Machine-learning estimates, not calculations

rhombohedral LaAlO3, B on La's site next to Sc on La's site
functional: ML-HSE06
binding energy when E_F lies at mid-gap: 0.28 eV

β-Ga2O3, C on Ga's site next to Li on Ga's site
functional: ML-predicted HSE06
energy lowering upon pairing, C_Ga(+1) + Li_Ga(-2) → C_Ga–Li_Ga(-1): 1.4 eV

α-Al2O3, Lu on Al's site next to interstitial Li
functional: ML-predicted HSE06
energy lowering upon pairing, Lu_Al(0) + Li_i(+1) → Lu_Al–Li_i(+1): 0.1 eV

wurtzite ZnO, Be_Zn-Re_Zn pair
functional: surrogate HSE06
binding energy (positive if they attract) (Be_Zn(0) + Re_Zn(+3) → Be_Zn–Re_Zn(+3)): 0.12 eV